Surrogate-model predictions

With ML-predicted HSE06, we obtain for As on Zr's site next to Si on Hf's site in Hf0.5Zr0.5O2 in hafnia's polar orthorhombic form, with Hf and Zr in alternate (001) planes a complex binding energy for total charge +2 of 0.47 eV.

With ML-r2SCAN, we obtain for Co(i)(+2) in HfO2 (polar orthorhombic) a rate-limiting migration barrier of 2.82 eV.

With ML-predicted HSE06, we obtain for the nearest-neighbour pair of Be at a site normally held by Ti and a vacancy on the O sublattice in rutile TiO2 (remark: shallow levels aren't counted) a ε(+2/0) above the valence band maximum of 0.75 eV.

With estimated HSE06, we obtain for Ge on interstitial sites in the +4 charge state in MgO (Fm-3m) (rock-salt) a rate-limiting migration barrier of 2.39 eV.

With estimated r2SCAN, we obtain for P_int in the +1 charge state in 3C-SiC a migration energy of 1.86 eV.

With estimated HSE06, we obtain for substitutional Ti on the W site and Ge substituting for W on neighbouring sites in bulk 2H-WS2 a complex binding energy with E_F at mid-gap of -0.42 eV.

With ML-predicted HSE06, we obtain for the first-neighbour pair formed by the P-on-O substitution and a vacancy on the Sn sublattice in litharge-type SnO a binding energy associated with P_O(-1) + v_Sn(-2) + h⁺ → P_O–v_Sn(-2) of 0.74 eV.

Calculations on a single Cd atom replacing Sn directly beside the Na interstitial in rutile SnO2 with estimated HSE06 yield a complex binding energy with E_F at the valence band's top of 0.02 eV.

With ML-HSE06, we obtain for interstitial Ga next to interstitial Li in α-GaN (remark: shallow levels aren't counted) a +2/0 thermodynamic level (from VBM) of 2.95 eV.

Calculations on a complex of Li substituting for Y and the N_O substitutional defect at nearest-neighbour separation in bixbyite Y2O3 with ML-HSE06 (remark: shallow levels aren't counted) yield a ε(+3/+2) − E_V of 0.89 eV.

With ML-estimated HSE06, we obtain for the nearest-neighbour pair of the In_Zr substitutional defect and Cl on the O sublattice in monoclinic ZrO2 a binding energy (positive if they attract) (between neutral defects) of 5.14 eV.

With estimated HSE06, we obtain for a complex of Ru substituting for C and an extra, interstitial C atom in cubic diamond (C) (remark: shallow levels aren't counted) a transition level above valence band (0/-1) of 4.12 eV.

With surrogate HSE06, we obtain for the S_O-Sn_Zn pair in wurtzite ZnO a binding energy (positive if they attract) (S_O(0) + Sn_Zn(+2) → S_O–Sn_Zn(+2)) of -0.03 eV.

With ML-predicted HSE06, we obtain for a B_Si substitution paired with selenium on the oxygen site in hafnon, HfSiO4 (remark: shallow levels aren't counted) a transition level above valence band (0/-1) of 2.63 eV.

Calculations on Ba substituting for Ga paired with substitutional Y on the Ga sublattice in β-Ga2O3 with ML-estimated HSE06 yield a binding energy (positive if they attract) (Ba_Ga(0) + Y_Ga(0) → Ba_Ga–Y_Ga(0)) of 0.2 eV.

With ML-estimated HSE06, we obtain for P on Sr's site next to a vacancy of Sr in tetragonal SrTiO3 (remark: shallow levels aren't counted) an energy of the +3/+1 transition below the conduction band bottom of 2.86 eV.